{"formula": "Al0.0625Ga0.9375As0.8125Sb0.1875/In0.375Ga0.625As0.875Sb0.125 on GaAs0.25Sb0.75(001)", "xc": "ML-HSE06 with spin–orbit coupling", "remark": "this method failed a lab check", "conduction band offset ΔE_c (positive if lower in the first layer) [eV]": -0.23}